# Approximate values from a learned model for materials that may not exist (not simulated directly)

| Crystal | Theory | Remark | Work of separation [J/m²] |
|---|---|---|---|
| cubic LaRh<sub>2</sub>(110)/hexagonal Si<sub>3</sub>N<sub>4</sub>(10-10) stack | ML-r2SCAN+rVV10 | this method failed a lab check | 3.16 |
| monoclinic MgWO<sub>4</sub>(010)/cubic SrTiO<sub>3</sub>(100) stack | ML-r2SCAN+rVV10 | this method failed a lab check | 1.42 |
| tetragonal TiAl<sub>3</sub>(112)/tetragonal KAgO(110) stack | ML-r2SCAN+rVV10 | this method failed a lab check | 1.49 |
| tetragonal Sn(101)/monoclinic LiTa<sub>3</sub>O<sub>8</sub>(010) stack | ML-r2SCAN+rVV10 | this method failed a lab check | 0.47 |
| cubic MgO(100)/Dy<sub>2</sub>Ti<sub>4</sub>O<sub>11</sub>(100) [C2/c] stack, fit 2 | ML-r2SCAN+rVV10 | this method failed a lab check | 0.80 |
| Fm-3m PtIn2(111) on P6/mmm TiB2(0001) | ML-r2SCAN+rVV10 | this method failed a lab check | 3.12 |
| hexagonal WC(10-10)/orthorhombic InGaN<sub>2</sub>(010) [wurtzite (10-10)] stack, fit 2 | ML-r2SCAN+rVV10 | this method failed a lab check | 2.38 |
| orthorhombic BeO<sub>2</sub>H<sub>2</sub>(101)/cubic Cs<sub>2</sub>ZrCl<sub>6</sub>(111) stack | ML-r2SCAN+rVV10 | this method failed a lab check | 0.31 |
| cubic BaTe(100)/orthorhombic YF<sub>3</sub>(010) stack | ML-r2SCAN+rVV10 | this method failed a lab check | 0.44 |
| orthorhombic Sr<sub>2</sub>Ta<sub>2</sub>O<sub>7</sub>(010)/rhombohedral Bi<sub>2</sub>Se<sub>3</sub>(0001) stack | ML-r2SCAN+rVV10 | this method failed a lab check | 0.34 |
| cubic Ir<sub>2</sub>P(110)/cubic BAs(110) stack | ML-r2SCAN+rVV10 | this method failed a lab check | 2.57 |
| Fm-3m PbSe(110) on Fm-3m TiN(100) | ML-r2SCAN+rVV10 | this method failed a lab check | 0.76 |
| cubic TiTc(100) on a rhombohedral BaSnF6(10-10) substrate | ML-r2SCAN+rVV10 | this method failed a lab check | 2.02 |
| orthorhombic GeSe(100)/tetragonal CaWO<sub>4</sub>(001) stack | ML-r2SCAN+rVV10 | this method failed a lab check | 0.31 |
| rhombohedral PtCoO<sub>2</sub>(01-12)/tetragonal CdZnTe<sub>2</sub>(112) [zincblende (110)] stack | ML-r2SCAN+rVV10 | this method failed a lab check | 0.81 |
| rhombohedral RbHoSe<sub>2</sub>(10-14)/orthorhombic MoO<sub>3</sub>(100) stack | ML-r2SCAN+rVV10 | this method failed a lab check | 0.45 |
| Fm-3m NaCl(100) on P63mc ZnO(0001)A, fit 3 | ML-r2SCAN+rVV10 | this method failed a lab check | 0.90 |
| cubic Nb(100)/orthorhombic Na<sub>2</sub>PtO<sub>2</sub>(011) stack | ML-r2SCAN+rVV10 | this method failed a lab check | 1.59 |
| I-42d ZnGeP2(100) on P63/mmc CuAlO2(10-10) | ML-r2SCAN+rVV10 | this method failed a lab check | 0.70 |
| Cmcm ZrTe5(021) on P63/mmc InSe(0001) | ML-r2SCAN+rVV10 | this method failed a lab check | 0.18 |
| cubic ZrC(100)/tetragonal PbTiO<sub>3</sub>(100) stack | ML-r2SCAN+rVV10 | this method failed a lab check | 1.66 |
| R-3m RbErO2(10-11) on Fm-3m TiC(100) | ML-r2SCAN+rVV10 | this method failed a lab check | 0.66 |
| orthorhombic AlGaN<sub>2</sub>(100) [wurtzite (11-20)]/orthorhombic Ta<sub>3</sub>N<sub>5</sub>(001) stack | ML-r2SCAN+rVV10 | this method failed a lab check | 2.29 |
| rhombohedral Bi<sub>2</sub>GeTe<sub>4</sub>(0001)/cubic Ge(100) stack | ML-r2SCAN+rVV10 | this method failed a lab check | 0.62 |